A fitted model's guesses for known or invented materials:

## holmium gallium garnet (HoGG)
ML-r2SCAN+rVV10 results
electron band mass: 0.35 m_e